* junction between LaScO3 and PbSnO3 (substrate: SrTiO3(001)): an ML model of a dielectric-dependent hybrid + spin-orbit coupling (remark: this method failed a lab check) conduction band offset ΔE_c (positive if lower in LaScO3) -2.59 eV
* LaGa0.25Y0.75O3/Ba0.5Pb0.5Zr0.75Ge0.25O3 on LSAT(001): an ML model of a dielectric-dependent hybrid + spin-orbit coupling (remark: this method failed a lab check) conduction band offset ΔE_c (positive if lower in LaGa0.25Y0.75O3) -1.87 eV
* junction between K0.5Na0.5TaO3 and PbSn0.5Ti0.5O3 (substrate: CaTiO3(001)): an ML model of a dielectric-dependent hybrid + spin-orbit coupling (remark: this method failed a lab check) conduction band offset ΔE_c (positive if lower in K0.5Na0.5TaO3) 0.23 eV
* junction between NaTaO3 and NaSbO3 (substrate: GdScO3(001)): an ML model of a dielectric-dependent hybrid + spin-orbit coupling (remark: this method failed a lab check) conduction band offset ΔE_c (positive if lower in NaTaO3) -1.59 eV
* junction between LaAl0.25Y0.75O3 and KTaO3 (substrate: Ba0.5Pb0.5ZrO3(001)): an ML model of a dielectric-dependent hybrid + spin-orbit coupling (remark: this method failed a lab check) conduction band offset ΔE_c (positive if lower in LaAl0.25Y0.75O3) -2.92 eV
* junction between β-(Al0.625Ga0.375)2O3 and β-(Al0.75Ga0.25)2O3 (substrate: β-In0.25Ga1.75O3(001)): an ML model of a dielectric-dependent hybrid + spin-orbit coupling (remark: this method failed a lab check) conduction band offset ΔE_c (positive if lower in β-Al1.25Ga0.75O3) 0.15 eV
* junction between Sr0.5Pb0.5HfO3 and LaScO3 (substrate: BaSnO3(001)): an ML model of a dielectric-dependent hybrid + spin-orbit coupling (remark: this method failed a lab check) conduction band offset ΔE_c (positive if lower in Sr0.5Pb0.5HfO3) 0.99 eV
* junction between SrSnO3 and KNb0.5Sb0.5O3 (substrate: K0.5Na0.5Ta0.25Nb0.75O3(001)): an ML model of a dielectric-dependent hybrid + spin-orbit coupling (remark: this method failed a lab check) conduction band offset ΔE_c (positive if lower in SrSnO3) 0.26 eV
* junction between LaGa0.25Sc0.75O3 and AgNbO3 (substrate: GdScO3(001)): an ML model of a dielectric-dependent hybrid + spin-orbit coupling (remark: this method failed a lab check) conduction band offset ΔE_c (positive if lower in LaGa0.25Sc0.75O3) -3.39 eV
* junction between PbZr0.75Sn0.25O3 and KTaO3 (substrate: K0.5Ag0.5Nb0.75Sb0.25O3(001)): an ML model of a dielectric-dependent hybrid + spin-orbit coupling (remark: this method failed a lab check) conduction band offset ΔE_c (positive if lower in PbZr0.75Sn0.25O3) -0.34 eV
* junction between Ba0.5Sr0.5Hf0.5Sn0.5O3 and SrHfO3 (substrate: NaTa0.75Sb0.25O3(001)): an ML model of a dielectric-dependent hybrid + spin-orbit coupling (remark: this method failed a lab check) conduction band offset ΔE_c (positive if lower in Ba0.5Sr0.5Hf0.5Sn0.5O3) -0.39 eV
* YScO3/BaSn0.5Ge0.5O3 on BaHf0.75Sn0.25O3(001): an ML model of a dielectric-dependent hybrid + spin-orbit coupling (remark: this method failed a lab check) conduction band offset ΔE_c (positive if lower in YScO3) -4.04 eV
* La0.5Y0.5ScO3/NaTa0.75Nb0.25O3 on SrTiO3(001): an ML model of a dielectric-dependent hybrid + spin-orbit coupling (remark: this method failed a lab check) conduction band offset ΔE_c (positive if lower in La0.5Y0.5ScO3) -2.59 eV
* β-Al0.5In0.25Ga1.25O3/β-In0.5Ga1.5O3 on β-AlIn0.25Ga0.75O3(001): an ML model of a dielectric-dependent hybrid + spin-orbit coupling (remark: this method failed a lab check) conduction band offset ΔE_c (positive if lower in β-Al0.5In0.25Ga1.25O3) -0.55 eV
* junction between β-Al1.25In0.25Ga0.5O3 and β-(Al0.25Ga0.75)2O3 (substrate: β-AlInSe3(010)): an ML model of a dielectric-dependent hybrid + spin-orbit coupling (remark: this method failed a lab check) conduction band offset ΔE_c (positive if lower in β-Al1.25In0.25Ga0.5O3) -0.28 eV
* junction between β-Ga2O3 and β-AlIn0.25Ga0.75O3 (substrate: β-Al0.25In0.5Ga1.25O3(010)): an ML model of a dielectric-dependent hybrid + spin-orbit coupling (remark: this method failed a lab check) conduction band offset ΔE_c (positive if lower in β-Ga2O3) 0.62 eV
* junction between CaSn0.25Ti0.75O3 and CaHf0.25Sn0.75O3 (substrate: Ba0.5Pb0.5TiO3(001)): an ML model of a dielectric-dependent hybrid + spin-orbit coupling (remark: this method failed a lab check) conduction band offset ΔE_c (positive if lower in CaSn0.25Ti0.75O3) 1.03 eV
* junction between β-(Al0.125Ga0.875)2O3 and β-Ga2O3 (substrate: β-Al0.25In0.25Ga1.5O3(−201)): an ML model of a dielectric-dependent hybrid + spin-orbit coupling (remark: this method failed a lab check) conduction band offset ΔE_c (positive if lower in β-Al0.25Ga1.75O3) -0.16 eV
* PbSn0.75Ti0.25O3/LaInO3 on CaZrO3(001): an ML model of a dielectric-dependent hybrid + spin-orbit coupling (remark: this method failed a lab check) conduction band offset ΔE_c (positive if lower in PbSn0.75Ti0.25O3) 1.18 eV
* junction between LaYO3 and La0.5Y0.5InO3 (substrate: SrHfO3(001)): an ML model of a dielectric-dependent hybrid + spin-orbit coupling (remark: this method failed a lab check) conduction band offset ΔE_c (positive if lower in LaYO3) -2.03 eV
* junction between PbTiO3 and Sr0.5Pb0.5SnO3 (substrate: PrScO3(001)): an ML model of a dielectric-dependent hybrid + spin-orbit coupling (remark: this method failed a lab check) conduction band offset ΔE_c (positive if lower in PbTiO3) 0.39 eV
* junction between β-Al0.5In0.25Ga1.25O3 and β-AlIn0.5Ga0.5O3 (substrate: β-Ga2O3(010)): an ML model of a dielectric-dependent hybrid + spin-orbit coupling (remark: this method failed a lab check) conduction band offset ΔE_c (positive if lower in β-Al0.5In0.25Ga1.25O3) -0.19 eV
* K0.5Ag0.5TaO3/SrSnO3 on LaScO3(001): an ML model of a dielectric-dependent hybrid + spin-orbit coupling (remark: this method failed a lab check) conduction band offset ΔE_c (positive if lower in K0.5Ag0.5TaO3) 0.03 eV
* PbTiO3/K0.5Na0.5Ta0.25Nb0.75O3 on Ca0.5Pb0.5Zr0.5Ge0.5O3(001): an ML model of a dielectric-dependent hybrid + spin-orbit coupling (remark: this method failed a lab check) conduction band offset ΔE_c (positive if lower in PbTiO3) -0.32 eV
* junction between β-(Al0.25Ga0.75)2O3 and β-Al1.25In0.25Ga0.5O3 (substrate: β-In0.25Ga1.75O3(010)): an ML model of a dielectric-dependent hybrid + spin-orbit coupling (remark: this method failed a lab check) conduction band offset ΔE_c (positive if lower in β-Al0.5Ga1.5O3) 0.30 eV
* junction between LaGaO3 and PbSnO3 (substrate: BaZr0.75Sn0.25O3(001)): an ML model of a dielectric-dependent hybrid + spin-orbit coupling (remark: this method failed a lab check) conduction band offset ΔE_c (positive if lower in LaGaO3) -1.52 eV
* junction between β-Al0.75In0.5Ga0.75O3 and β-Al1.25In0.25Ga0.5O3 (substrate: β-In0.25Ga1.75O3(−201)): an ML model of a dielectric-dependent hybrid + spin-orbit coupling (remark: this method failed a lab check) conduction band offset ΔE_c (positive if lower in β-Al0.75In0.5Ga0.75O3) 0.45 eV
* junction between β-(Al0.625Ga0.375)2O3 and β-Al1.25In0.25Ga0.5O3 (substrate: β-AlGaO3(−201)): an ML model of a dielectric-dependent hybrid + spin-orbit coupling (remark: this method failed a lab check) conduction band offset ΔE_c (positive if lower in β-Al1.25Ga0.75O3) -0.33 eV
* junction between KNbO3 and PbHf0.75Ti0.25O3 (substrate: La0.5Bi0.5Ga0.75In0.25O3(001)): an ML model of a dielectric-dependent hybrid + spin-orbit coupling (remark: this method failed a lab check) conduction band offset ΔE_c (positive if lower in KNbO3) 1.15 eV
* junction between CaZrO3 and NaSbO3 (substrate: Ba0.5Pb0.5TiO3(001)): an ML model of a dielectric-dependent hybrid + spin-orbit coupling (remark: this method failed a lab check) conduction band offset ΔE_c (positive if lower in CaZrO3) -3.56 eV
* junction between Ba0.5Pb0.5SnO3 and Sr0.5Ca0.5HfO3 (substrate: KNbO3(001)): an ML model of a dielectric-dependent hybrid + spin-orbit coupling (remark: this method failed a lab check) conduction band offset ΔE_c (positive if lower in Ba0.5Pb0.5SnO3) 2.73 eV
* junction between PbZr0.25Hf0.75O3 and CaZrO3 (substrate: KTaO3(001)): an ML model of a dielectric-dependent hybrid + spin-orbit coupling (remark: this method failed a lab check) conduction band offset ΔE_c (positive if lower in PbZr0.25Hf0.75O3) 2.02 eV